K2AuAsTe4 in Fddd | ML-r2SCAN | electronic permittivity by r2SCAN: 10
Zr2Ni2InP in I-42d | ML-r2SCAN | electronic permittivity: 21
Fe2Ir12P7 in Cmcm | ML-r2SCAN | formation energy: -0.4 eV per atom
TiAl(001) deposited on Ag2ZnSnS4(001) | ML-r2SCAN+rVV10 with HSE06 band edges (remark: this method failed a lab check) | electron barrier: 0.4 eV
CsKSnO3 in P-1 | ML-r2SCAN | predicted band gap: 3.0 eV
Eu–CdTe(001) interface | ML-r2SCAN | interface energy: -4.0 J/m²
cadmium in P6_3/mmc, dilute limit of Cu doping | ML-r2SCAN | heat of solution from its element: 0.7 eV
Se0.57Sb0.17Ta0.16S0.1 glass | ML-r2SCAN+rVV10 (remark: a learned potential made the glass) | density: 5.7 g/cm³
SrY4Zr6S13 in P-6m2, (11-20) surface | ML-r2SCAN | work function: 3.3 eV
mercury(II) metavanadate in Pnma | ML-HSE06, on the structure from r2SCAN+U | electronic permittivity in HSE06: 5.2
Ag0.52Te0.36Ti0.12 glass | ML-r2SCAN+rVV10 (remark: a learned potential made the glass) | Young's modulus: 42 GPa
Sr4As2O(001)/BaHBr(001) | ML-r2SCAN+rVV10 (remark: this method failed a lab check) | work of separation: 0.4 J/m²